# Estimates from a network trained on simulations for possibly hypothetical materials (not first-principles results)

Calculations on a tetragonal ordered CuGa₀.₅Al₀.₅Te₂(001) slab (space group I4̄2m) with ML-RPBE yield an adsorption energy of H by RPBE of 1.1 eV.